{"formula": "monoclinic Zn2Ta2O7", "sg": "C2/m, #12", "xc": "ML-r²SCAN", "Θ_D from the first moment of the phonon DOS [K]": 669}
{"formula": "orthorhombic Zr5Rh6Ga", "sg": "Immm, #71", "xc": "ML-r²SCAN", "minimum unscreened plasma energy over polarizations [eV]": 2.37}
{"formula": "monoclinic ordered Sr0.2Ca0.8S", "sg": "C2/m, #12", "xc": "ML-r²SCAN", "electron polaron effective mass [m_0]": 0.62}
{"formula": "La6Ir3Sn", "sg": "P21/m", "xc": "ML-r²SCAN+rVV10", "unsigned degree of spin polarisation at E_F [%]": 6.0}
{"formula": "tetragonal CsSr2ZrAs3", "sg": "P422, #89", "case": "neutral As vacancy, As-rich", "xc": "ML-r²SCAN", "E_f (unrelaxed) [eV]": 3.70}
{"formula": "Nb(110) on MoSi-ended Mo3Si(001) (A15 structure)", "xc": "ML-r²SCAN+rVV10", "remark": "this method failed a lab check", "metal–substrate work of adhesion W_a (not exceeding 2σ_metal) [J m-2]": 4.43}
{"formula": "monoclinic La8Ca2Mg", "sg": "C2/m, #12", "xc": "ML-r²SCAN", "single-crystal elastic constant C44 [GPa]": 17.2}
{"formula": "tetragonal TaRhPtAu", "sg": "I-4m2, #119", "xc": "ML-r²SCAN", "interband imaginary permittivity ε″ at 1 eV": 13.2}
{"formula": "tetragonal Rb2HgSiTe4", "sg": "I-42m, #121", "xc": "ML-r²SCAN+rVV10 shifted to the HSE06 gap", "direct absorption onset at α = 1 μm⁻¹ [eV]": 2.02}
{"formula": "monoclinic GaAl2Sb3", "sg": "Cc, #9", "case": "Sb vacancy, in the growth that favours it most", "xc": "ML-r²SCAN+rVV10 with HSE06 band edges", "remark": "further charges may be stable", "E_form at the VBM (q = -1) [eV]": 3.44}
{"formula": "rhombohedral K3V3HfO8", "sg": "R-3m, #166", "xc": "ML-r²SCAN", "in-plane (ab) hole effective mass [m_0]": 3.2}
{"formula": "tetragonal Zr2Ta5Ir4Pd3Ru6", "sg": "P4/mmm, #123", "xc": "ML-r²SCAN", "total solar absorptance of an opaque surface [%]": 42.5}
{"formula": "P21/m ZrSe3(101) on P63mc AlN(11-20)", "xc": "ML-r²SCAN+rVV10", "dipole potential step across the interface [eV]": 0.47}
{"formula": "NbSi2 (0001)/Cd (0001) interface", "xc": "ML-r²SCAN+rVV10", "remark": "this method failed a lab check", "metal–substrate work of adhesion W_a (not exceeding 2σ_metal) [J m-2]": 0.92}
{"formula": "monoclinic SnTi2O6", "sg": "C2/m, #12", "xc": "ML-r²SCAN", "Θ_D from the first moment of the phonon DOS [K]": 757}
{"formula": "cubic Pd3AgSe", "sg": "Pa-3, #205", "xc": "ML-HSE06", "estimated band gap with SOC [eV]": 0.00}
{"formula": "monoclinic Zr4Fe3Pd4Rh", "sg": "Cm, #8", "xc": "ML-r²SCAN", "reflectance at 550 nm [%]": 53.2}
{"formula": "tetragonal ScNiRh2B", "sg": "P4/mmm, #123", "xc": "ML-r²SCAN", "total solar absorptance of an opaque surface [%]": 43.8}
{"formula": "tetragonal LuMg2Ga", "sg": "P4/nmm, #129", "xc": "ML-r²SCAN", "plasmonic figure of merit −ε′/ε″ at 633 nm": 0.43}
{"formula": "tetragonal Ti8PdSi2Bi4", "sg": "I-42m, #121", "xc": "ML-r²SCAN", "magnetic moment [μB/atom]": 0.001}
{"formula": "Zn2Sn2As3P", "sg": "C2", "xc": "ML-r²SCAN", "average longitudinal optical (LO) phonon energy [meV]": 32.3}
{"formula": "monoclinic IrInSn", "sg": "Cm, #8", "xc": "ML-r²SCAN", "optical dielectric constant (real part, 633 nm)": 0.4}
{"formula": "Bi4IrO9", "sg": "R3", "xc": "ML-HSE06", "n": 3.02}
{"formula": "orthorhombic BiInSn2Se5", "sg": "Cmc21, #36", "xc": "ML-r²SCAN+rVV10 shifted to the HSE06 gap", "estimated onset energy in excess of the band gap E_g [eV]": 0.233}